Properties predicted by machine learning for materials that may not exist (not first-principles results)

1. β-(Al0.375Ga0.625)2O3/β-AlIn0.5Ga0.5O3 interface, coherently strained to (001)-oriented β-AlIn0.5Ga0.5O3: an ML model of a dielectric-dependent hybrid+SOC (remark: this method failed a lab check) conduction band lineup (β-AlIn0.5Ga0.5O3 measured from β-Al0.75Ga1.25O3) -0.40 eV
2. ZnZrS3O12 (R3c): ML-r²SCAN estimated band gap 4.71 eV
3. fcc Ag(100)/orthorhombic Cs2S3(110): ML-r²SCAN+rVV10 with HSE06 band edges (remark: this method failed a lab check) barrier height ΦBn 1.27 eV
4. AlCuScY (F-43m), one aluminum and one copper atom with their lattice sites swapped, charge: 0: ML-r²SCAN formation energy of a close antisite pair 0.12 eV
5. Ca0.9Nb0.1O1.05/InGaP2 insulator-semiconductor interface: ML-r²SCAN with hybrid band edges (remark: a learned potential made the glass; this method failed a lab check) conduction band offset (Ca0.9Nb0.1O1.05 relative to InGaP2) 1.33 eV
6. Al2Ag2Te3Se (C2), Cr_Al, in the growth that favours it most: ML-r²SCAN+rVV10 with HSE06 band edges (remark: further charges may be stable) energy of defect formation with the Fermi level at the gap centre 1.12 eV
7. amorphous Co60Ti40: ML-r²SCAN (remark: a learned potential made the glass; the modulus is about 15% above a fully relaxed glass's) modulus of elasticity in tension 134 GPa
8. Re3Ir on amorphous Al2O3: ML-r²SCAN (remark: a learned potential made the glass; this method failed a lab check) effective work function 4.50 eV